ML-DFT-r2SCAN predicts that Sr3TaAs3O [Pnma] has a Tr(κL)/3 of the isotopically pure material at 300 K (BTE, r2SCAN functional) of 3.23 W/(m·K). ML-DFT-r2SCAN gives the IrPtB (111) surface [No. 127] a surface energy σ of 1.86 J m⁻². ML-DFT-r2SCAN gives La in dilute solid solution in Ti [No. 194] an enthalpy of solution from the pure element of 1.86 eV. ML-DFT-HSE06 gives O_F in EuB2O4F [No. 145] (remark: further charges may be stable) a (0/-) defect level above the top of the valence band of 1.84 eV. ML-r2SCAN+rVV10 predicts that BaNi4Sb2As [P2/m] has a modulus of rigidity (G) of 30.3 GPa. ML-DFT-r2SCAN predicts that BaMg2Zn2 [I4/mmm] has a predicted energy band gap of 0.00 eV. ML-DFT-r2SCAN gives Cs2Sr(WO3)2 [No. 166] an electron effective mass of 2.40 m_e. ML-DFT-r2SCAN predicts that Pa and Ta on each other's sites in PaTaC2 [Pnma] (charge: 0) has an E_f (close antisite pair) of 1.13 eV.